Estimates from a network trained on simulations for materials that may not exist.

Formula	Symmetry	System	Method	Remark	Result
In2Te2Se	I41md	-	ML-r2SCAN and r2SCAN+rVV10	-	static dielectric constant κ 9
InₓAl₁₋ₓN (x = 0.25)/AlₓGa₁₋ₓN (x = 0.5) heterojunction, coherently strained to (0001)-oriented GaN	-	-	ML-HSE06+SOC	this method failed a lab check	ΔEc (Al₀.₅Ga₀.₅N relative to In₀.₂₅Al₀.₇₅N) 0.5 eV
film of Ir (100) (Fm-3m) on MgGeP₂ (100) (I-42d)	-	-	ML-r2SCAN+rVV10 with HSE06 band edges	this method failed a lab check	n-type Schottky barrier height 1.3 eV
MgSiO3	Cmcm	(010) surface, from the bulk band edges	ML-r2SCAN+U	-	ionisation energy 6.5 eV
film of LaZn (110) (Pm-3m) on InF₃ (10-14) (R-3c), coincidence cell 2	-	-	ML-r2SCAN+rVV10 with HSE06 band edges	this method failed a lab check	n-type Schottky barrier height 0.0 eV
Ru(0001) on Mo5Si3(101) (W5Si3 structure)	-	-	ML-r2SCAN+rVV10	this method failed a lab check	work of separation 4.9 J/m^2
Ca9Sn6Se3S2O10	P-3m1	N on O's site	ML-r2SCAN with HSE06 band edges	further charges may be stable	(0/−1) defect level above the top of the valence band 0.1 eV
Sr₆CaZrB₆O₁₈	R-3, no. 148	H_O, at the defect's most favorable μ limit	ML-r2SCAN with HSE06 band edges	further charges may be stable	energy of defect formation with the Fermi level at the gap centre 1.1 eV
CaTiO₃ (010) (Pnma)/Te (10-10) (P3₁21) heterostructure	-	-	ML-r2SCAN+rVV10 with HSE06 band edges	-	ΔEv (CaTiO₃ relative to Te) -2.5 eV
a-Si₀.₅Y₀.₃₇Ta₀.₁₃O₁.₆₃₇N₀.₁₆₂	-	-	ML-r²SCAN	a learned potential made the glass	E_form -3.1 eV atom⁻¹
MgI₂·2H₂O	C2/m, no. 12	Te_I	ML-HSE	further charges may be stable	(0/−1) defect level above the top of the valence band 2.0 eV
largely disordered Lu3Pd on amorphous HfO2 with 2 O/nm² between them	-	-	ML-r²SCAN	a learned potential made the glass; this method failed a lab check	eWF 3.4 eV
body-centered tetragonal indium metal	-	Ag at infinite dilution	ML-r²SCAN	-	impurity solution energy relative to its pure element 0.3 eV
In₂Ag₅O₆	P-31m, no. 162	-	ML-r²SCAN	-	formation enthalpy -0.8 eV atom⁻¹
CoNb₇O₁₆(010) surface	P222, no. 16	-	ML-RPBE	-	adsorption energy of atomic nitrogen at the GGA-RPBE level 0.4 eV
Ba2CeSbO6	P21/c	-	ML-r2SCAN+U	-	formation enthalpy -3.0 eV atom⁻¹
a-Sb₃₃Ge₁₄Se₅₃	-	-	an ML model of a learned potential	-	mass density (ρ) 5.0 g/cm^3
Bi₃Ca₂Sr₃	P6₃/mcm, no. 193	-	ML-r2SCAN+rVV10	-	modulus of rigidity 23 GPa
CuPb₂As(10-1) surface	P2₁/m, no. 11	-	an ML model of the study of adsorption in HSE06+D4 (starting from r2SCAN's structures)	-	hydrogen adsorption energy E_ads at the HSE06-D4 level 0.3 eV
BeAg₂GeSe₄	I-42m, no. 121	Ge_Ag, at the defect's most favorable μ limit	ML-r2SCAN+rVV10 with HSE06 band edges	further charges may be stable	energy of defect formation with the Fermi level at the gap centre 1.4 eV
In0.3125Ga0.6875Sb/AlSb on In0.3125Ga0.6875Sb(001)	-	-	ML-HSE06+SOC	this method failed a lab check	ΔEc (AlSb relative to In₀.₃₁₂₅Ga₀.₆₈₇₅Sb) 0.7 eV
La0.5Y0.5InO3/NaNb0.75Sb0.25O3 on SrTiO3(001)	-	-	an ML model of a dielectric-dependent hybrid+SOC	this method failed a lab check	ΔEc (NaNb₀.₇₅Sb₀.₂₅O₃ relative to La₀.₅Y₀.₅InO₃) -1.7 eV
Pa₇LaO₁₉	P-6c2, no. 188	Oᵢ, at the defect's most favorable μ limit	ML-r2SCAN with HSE06 band edges	further charges may be stable	energy of defect formation with the Fermi level at the gap centre 1.3 eV
InₓAl₁₋ₓAs (x = 0.9375)/Al₀.₅Ga₀.₅As₀.₁₂₅Sb₀.₈₇₅ heterojunction, coherently strained to (110)-oriented InP	-	-	ML-HSE06+SOC	this method failed a lab check	ΔEc (Al₀.₅Ga₀.₅As₀.₁₂₅Sb₀.₈₇₅ relative to In₀.₉₃₇₅Al₀.₀₆₂₅As) 0.8 eV